formula, space group, case, functional, remark, result
Hf3WN6, Pcca, "W vacancy, growth conditions giving the lowest defect formation energy", ML-r²SCAN+rVV10 with HSE06 band edges, further charges may be stable, formation energy with the Fermi level at midgap 5.71 eV
MgGe64, R-3m, interstitial H, "an ML model of the study of a defect (r²SCAN, against HSE06's band edges)", further charges may be stable, defect formation enthalpy at mid-gap EF under the growth conditions most favourable to the defect 1.75 eV
NaAcSiSe4, P21/m, "Na vacancy, growth conditions giving the lowest defect formation energy", ML-r²SCAN with HSE06 band edges, further charges may be stable, formation energy with the Fermi level at midgap -0.26 eV
Na2UO2(V2O7), Pmmn, "Fe atom occupying a U lattice site, growth conditions giving the lowest defect formation energy", ML-r²SCAN with HSE06 band edges, further charges may be stable, formation energy with the Fermi level at midgap 3.13 eV
AlN, P63mc, "Ge atom occupying an Al lattice site, growth conditions giving the lowest defect formation energy", ML-r²SCAN with HSE06 band edges, further charges may be stable, formation energy with the Fermi level at midgap 0.91 eV
ZnGeSbP, Cc, "Ge vacancy, in the growth that favours it most", ML-r²SCAN with HSE06 band edges, further charges may be stable, formation energy with the Fermi level at midgap 1.46 eV
ordered CdTe0.75S0.25, P-43m, "O atom occupying a Te lattice site, growth conditions giving the lowest defect formation energy", ML-r²SCAN+rVV10 with HSE06 band edges, further charges may be stable, formation energy with the Fermi level at midgap 1.23 eV
ZnSnAsP, I212121, "H interstitial defect, growth conditions giving the lowest defect formation energy", ML-r²SCAN with HSE06 band edges, further charges may be stable, formation energy with the Fermi level at midgap 1.46 eV
Sr2La2O5, Cmce, Cd interstitial defect, "an ML model of the study of a defect (r²SCAN, against HSE06's band edges)", further charges may be stable, defect formation enthalpy at mid-gap EF under the growth conditions most favourable to the defect 3.48 eV
Ga4As3P, P-43m, Co on Ga's site, "an ML model of the study of a defect (r²SCAN, against HSE06's band edges)", further charges may be stable, defect formation enthalpy at mid-gap EF under the growth conditions most favourable to the defect 0.98 eV
ordered MgSe0.2S0.8, I4/mmm, "Mg vacancy, growth conditions giving the lowest defect formation energy", ML-r²SCAN with HSE06 band edges, further charges may be stable, formation energy with the Fermi level at midgap 0.32 eV
Pt2GeS6, C2/m, "Ge-on-Pt antisite, growth conditions giving the lowest defect formation energy", ML-r²SCAN+rVV10 with HSE06 band edges, further charges may be stable, formation energy with the Fermi level at midgap 0.03 eV
o-Zr3N4, -, vanadium atom occupying a Zr lattice site, "an ML model of the study of a defect (r²SCAN, against HSE06's band edges)", further charges may be stable, defect formation enthalpy at mid-gap EF under the growth conditions most favourable to the defect 1.35 eV
Sc6GeO8(PO4)2, C2, "Sc vacancy, growth conditions giving the lowest defect formation energy", ML-r²SCAN with HSE06 band edges, further charges may be stable, formation energy with the Fermi level at midgap 1.52 eV
YGaO2Se, P21/m, "Cr atom occupying an Y lattice site, growth conditions giving the lowest defect formation energy", ML-r²SCAN with HSE06 band edges, further charges may be stable, formation energy with the Fermi level at midgap 1.81 eV
Hf3ZrS8, R-3m, "Cl on S's site, in the growth that favours it most", ML-r²SCAN+rVV10 with HSE06 band edges, further charges may be stable, formation energy with the Fermi level at midgap -0.37 eV
ZnBe3Se4, P-43m, "F atom occupying a Se lattice site, growth conditions giving the lowest defect formation energy", ML-r²SCAN with HSE06 band edges, further charges may be stable, formation energy with the Fermi level at midgap 2.13 eV
NaCa2YO4, I-42m, "O vacancy, growth conditions giving the lowest defect formation energy", ML-r²SCAN with HSE06 band edges, further charges may be stable, formation energy with the Fermi level at midgap 0.13 eV
Be2SiS4, P-42m, "Be-on-Si antisite, growth conditions giving the lowest defect formation energy", ML-r²SCAN+rVV10 with HSE06 band edges, further charges may be stable, formation energy with the Fermi level at midgap 0.96 eV
tetragonal CaWO4, -, "Pm atom occupying a Ca lattice site, growth conditions giving the lowest defect formation energy", ML-r²SCAN with HSE06 band edges, further charges may be stable, formation energy with the Fermi level at midgap -1.21 eV
ordered Si0.5Ge0.5, R3m, Fe atom occupying a Si lattice site, "an ML model of the study of a defect (r²SCAN, against HSE06's band edges)", further charges may be stable, defect formation enthalpy at mid-gap EF under the growth conditions most favourable to the defect 2.50 eV
ordered BeSiAs0.5P1.5, C2, H interstitial defect, "an ML model of the study of a defect (r²SCAN, against HSE06's band edges)", further charges may be stable, defect formation enthalpy at mid-gap EF under the growth conditions most favourable to the defect 1.87 eV
Ra2OTe, P4/nmm, "Te vacancy, growth conditions giving the lowest defect formation energy", ML-r²SCAN+rVV10 with HSE06 band edges, further charges may be stable, formation energy with the Fermi level at midgap -1.00 eV
Cu2CoSnS4, I-42m, "Zn on Cu's site, in the growth that favours it most", ML-r²SCAN with HSE06 band edges, further charges may be stable, formation energy with the Fermi level at midgap 0.46 eV